Ti₄V₂Al₃N₃ (C2/c, No. 15); ML-r2SCAN; transport spin polarization P_t: -3 %
Sr₃RuO₆ (P2₁/c, No. 14); ML-r2SCAN; transport spin polarization P_t: 100 %
Gd₃ScMn₂Ga₂₀ (P6/mmm, No. 191); ML-r2SCAN; transport spin polarization P_t: -6 %
Ti₄NiGa₅ (P4/mmm, No. 123); ML-r2SCAN; transport spin polarization P_t: -3 %
LiFe5 (P42/mcm); ML-r2SCAN; transport spin polarization P_t: 66 %
YMnNiGe₂ (I4̄m2, No. 119); ML-r2SCAN; transport spin polarization P_t: 64 %
SrMn₃Si₂ (P6₃/mmc, No. 194); ML-r2SCAN; transport spin polarization P_t: 22 %
RbPbMnTe₄ (P2₁/m, No. 11); ML-r2SCAN+rVV10; transport spin polarization P_t: 46 %
Ba6AgIr4Pd2 (P1); ML-r2SCAN; transport spin polarization P_t: 5 %
Ca₂Sc₉Ni₂₁Sn₆Rh (R3m, No. 160); ML-r2SCAN; transport spin polarization P_t: 11 %
ScNi₄Sn (F4̄3m, No. 216); ML-r2SCAN; transport spin polarization P_t: 4 %
CuAgGa (C2/m, No. 12); ML-r2SCAN; transport spin polarization P_t: 23 %
HfZr₃Ni₄Ir₁₂Pt₄ (P1, No. 1); ML-r2SCAN; transport spin polarization P_t: 1 %
BaLaNi₁₀ (Pmmm, No. 47); ML-r2SCAN; transport spin polarization P_t: 14 %
SrLa₃U₃Pt₁₂Au₇ (Fmmm, No. 69); ML-r2SCAN; transport spin polarization P_t: -21 %
Y₂GaIr₂AuAl₂ (P4̄m2, No. 115); ML-r2SCAN; transport spin polarization P_t: 9 %